Estimates for ideal, clean interfaces

Q: What does surrogate r²SCAN+rVV10 give for Ta₂Te₃ (201̄) with a Ni₂Si (100) overlayer?
A: The W_sep is 1.57 J m-2.

Task: estimate the surrogate r²SCAN+rVV10 result for Pd₃Sn (111) with a SrMg (100) overlayer.
Answer: W_sep 2.23 J m-2

Task: estimate the surrogate r²SCAN+rVV10 result for Fm-3m Ag(100) on P63/mmc Hf(10-10).
Answer: W_sep 2.81 J m-2

Q: What does surrogate r²SCAN+rVV10 give for Fe (110) with a Cr₅B₃ (112) overlayer?
A: The W_sep is 5.26 J m-2.

Q: What does surrogate r²SCAN+rVV10 give for K(110) on LiF(001) (rock salt structure) (remark: this method failed a lab check: a work of adhesion's change between two substrates)?
A: The W_sep is 0.23 J m-2.

Task: estimate the surrogate r²SCAN+rVV10 result for ScNiBi (110) with a LaYO₃ (001) overlayer.
Answer: W_sep 2.06 J m-2

Task: estimate the surrogate r²SCAN+rVV10 result for KGa₃ (112) with a ZnTe (100) overlayer.
Answer: W_sep 0.77 J m-2

Q: What does surrogate r²SCAN+rVV10 give for I-42d CuAlSe2(110) on P63/mmc InGaO3(11-20)?
A: The W_sep is 1.38 J m-2.

Q: What does surrogate r²SCAN+rVV10 give for LaInO₃ (001) with a Li₂S (110) overlayer?
A: The W_sep is 1.31 J m-2.

Q: What does surrogate r²SCAN+rVV10 give for P4/mmm BaNb4O6(001) on Fd-3m MgRh2O4(100) (remark: this method failed a lab check: work of separation)?
A: The W_sep is 2.76 J m-2.

Task: estimate the surrogate r²SCAN+rVV10 result for Sr (101̄0) with a Mo₂C (111) overlayer.
Answer: W_sep 2.26 J m-2

Task: estimate the surrogate r²SCAN+rVV10 result for NiAs (101̄1) with a Ni (110) overlayer.
Answer: W_sep 3.86 J m-2